Surrogate-model predictions

Formula, Space group, System, Functional, Remark, Result
rhombohedral LaAlO3, R-3c, Na on Al's site next to P on La's site, ML-estimated HSE06 hybrid DFT, shallow levels aren't counted, trap depth Ec − Et (2+/0) 4.49 eV
silicon carbide, P63mc, "Mn–vacancy pair moving on the Si sublattice, 4H, charge state +2", ML-predicted r2SCAN meta-GGA, -, migration barrier 5.19 eV
cassiterite (tin dioxide), -, Cu interstitial adjacent to Ti at the Sn position, surrogate HSE06 hybrid DFT, -, E_bind for neutral defects (isolated defects minus complex) 0.43 eV
β-silicon nitride, -, Sn at the Si position adjacent to C at the Si position, ML-estimated HSE06 hybrid DFT, -, E_bind for (C_Si–Sn_Si)^• formed from C_Si^• + Sn_Si^× (isolated defects minus complex) 0.6 eV
IGZO, P2/m, "Mn at the In position adjacent to B at the Zn position, ordered alloy", ML-estimated HSE06 hybrid DFT, shallow levels aren't counted, trap depth Ec − Et (3+/2+) 2.9 eV
β-Ga2O3, C2/m, interstitial C next to interstitial H, ML-predicted HSE06 hybrid DFT, -, E_bind for neutral defects (isolated defects minus complex) 0.78 eV
wurtzite BeO, P63mc, Ga on Be's site next to Sr on Be's site, ML-predicted HSE06 hybrid DFT, -, E_bind for (Ga_Be–Sr_Be)^• formed from Ga_Be^• + Sr_Be^× (isolated defects minus complex) 0.07 eV
cubic diamond (carbon), -, substitutional Y impurity adjacent to a substitutional Mg impurity, estimated HSE06 hybrid DFT, shallow levels aren't counted, trap level Et − Ev (0/-) 3 eV
α-quartz silica, -, Na interstitial adjacent to P at the O position, ML-HSE06 hybrid DFT, shallow levels aren't counted, trap level Et − Ev (0/2-) 7.35 eV
aluminum arsenide, F-43m, "Ge_i migration, zinc-blende, charge state +4", ML-predicted r2SCAN meta-GGA, -, migration barrier 1.85 eV
Si2N2O, Cmc21, interstitial Cu next to interstitial O, surrogate HSE06 hybrid DFT, -, E_bind for (Cu_i–O_i)^•• formed from Cu_i^•• + O_i^× (isolated defects minus complex) 0.44 eV
yttrium oxyfluoride, R-3m, "W_i migration, rhombohedral, charge state +2", ML-predicted r2SCAN meta-GGA, -, migration barrier 1.63 eV
germanium dioxide, P42/mnm, "Mn_i migration, rutile, charge state 0", surrogate r2SCAN meta-GGA, -, migration barrier 0.47 eV
HfZrO4, Pc, "interstitial H next to interstitial Zr, an ordered alloy", ML-predicted HSE06 hybrid DFT, -, E_bind for (H_i–Zr_i)′ formed from H_i′ + Zr_i^× (isolated defects minus complex) 0.71 eV
zircon (ZrSiO4), -, P at the Si position adjacent to C at the O position, surrogate HSE06 hybrid DFT, -, E_bind for (C_O–P_Si)^••••••• formed from C_O^•••••• + P_Si^• (isolated defects minus complex) -1.85 eV
wurtzite GaN, P63mc, interstitial Cr next to interstitial Li, surrogate HSE06 hybrid DFT, -, E_bind for Fermi energy at the conduction band edge (isolated defects minus complex) 0.43 eV